Formula; Symmetry; Functional; Predicted least direct gap slope with log volume [eV]
Cs4Ba3MnV2S12; P21/c; ML-r2SCAN+rVV10; 0.27